Estimates, from a fitted model

For each compound: ML-estimated elastic stiffness c_11 [gigapascals]; ML-estimated volume per atom [Å³]
Ge$_{0.8}$Ga$_{0.2}$Te, 75 27.5
O4 P1 Rh1, 238 11.41
HoHSe, 171 16.67
Cd1 Ni2 Sc1, 158 15.03
B2 C1 Co2 Lu1, 319 10.46
Gd1 P3, 141 19.83
tetragonal Fe$_{2.96}$Ni$_{0.04}$P (I$\bar{4}$), 216 11.54
Au1 Co1, 218 14.13
Zr3Pd7, 214 16.51
Nb$_{0.2}$Mo$_{0.8}$, 412 15.94
Ag1 Bi1 I6 Rb2, 32.4 42.4
Hf1 P1, 330 17.66
Mo0.83Hf0.17, 355 16.46
Al2 Eu2 O13 Pb5 Zr1, 152 14.88
cubic Al$_{0.8}$Co$_{6.32}$Ta$_{0.44}$W$_{0.44}$ (Pm$\bar{3}$m), 266 11.80
KCl$_{0.55}$Br$_{0.45}$, 37.7 33.2
Cl15 K3 Re1 Se2, 18.1 27.5
F2, 6.3 15.15
B$_{0.05}$Al$_{0.95}$, 121 16.46
Pr$_3$GaS$_{0.0924}$N$_{0.8316}$O$_{0.14}$, 143 24.2
Al1 Li1 S2, 71 19.69
cubic Ba1 Nb2 O9 Pb3 (Pm$\bar{3}$m), 174 15.04
ordered GeTe$_{0.25}$S$_{0.75}$, 87 23.0
In$_{0.75}$Ir$_{1.25}$, 321 16.75
Co$_{0.03}$W$_{0.97}$, 502 15.69
Fe$_{0.7734}$V$_{0.1933}$Ga$_{0.3333}$, 214 12.30
LaRu4Sn12, 171 22.1
As1 Ni4 Sn1, 211 13.12
Ba$_{0.98}$Eu$_{0.02}$Hg, 46.4 35.3
Si1 W3, 547 14.74
Ga1 Ti1 V1, 194 15.25
Fe$_{0.28}$Ni$_{0.72}$, 245 11.20